Estimates, from a fitted model

Product: HgAu2C4N4
ML-estimated bulk modulus: 14 GPa

Ag3 Cs3 Se8 Ta2, ML-estimated incompressibility: 14.6 GPa (RT)